Estimates, from a fitted model

Columns: ML-estimated E_g [electronvolts]; ML-estimated average atomic volume [Å³]; ML-estimated melting point [K]
Na₂Zn₁₁B₆S₂₁ is 3.02, 19.91, 1161
Ca₂CdO₂Cl₂ is 4.26, 17.78, 1451
CaCuSe₃ is 0.99, 22.8, 1018
Rb₃YV₂O₈ is 3.64, 17.56, 1541
Cs2BaNb2Se11 is 1.51, 31.4, 1056
CuGa₀.₄₃In₀.₅₇Se₂ is 1.25, 23.2, 1241
Cu2FeTaO6 is 1.87, 10.94, 1579
TlCu₂Bi₂Te₁₂P₉ is 0.72, 28.3, 705
K₃BAs₀.₀₁N₁.₉₉ is 2.67, 19.84, 968
Ag₂TiTeS₆ is 1.34, 22.0, 862
orthorhombic NaGe₃As₃ (No. 26) is 1.65, 24.5, 778
orthorhombic CdCu₂SiO₄ (No. 31) is 2.11, 12.10, 1398
tetragonal KB₃P₂Se₁₀ (No. 88) is 2.53, 24.9, 743
CsCaTiO₃F is 4.33, 16.15, 1540
CaGeSe₃ is 2.04, 26.4, 1072
In₀.₀₃NdS₃Yb₀.₉₇ is 1.74, 22.6, 1791